{"compound": "Nb4Fe7Si(10-11)", "space_group": "P-3m1", "method": "an ML model of the study of adsorption in HSE06 (starting from r2SCAN+rVV10's structures)", "CO adsorption energy (HSE06) [eV]": -2.49}
{"compound": "Ba4N3Ge(114)", "space_group": "I4/mmm", "method": "an ML model of the study of adsorption in HSE06+D4 (starting from r2SCAN's structures)", "ΔE_ads(CO) at the HSE06-D4 level [eV]": -1.73}
{"compound": "La9Sc7O24(-111)", "space_group": "P-1", "method": "ML-RPBE", "energy of adsorption of CO (GGA-RPBE) [eV]": -0.53}
{"compound": "Sr8OsAu8Sn10(100)", "space_group": "I-4m2", "method": "ML-RPBE", "adsorption energy of atomic hydrogen at the GGA-RPBE level [eV]": -0.21}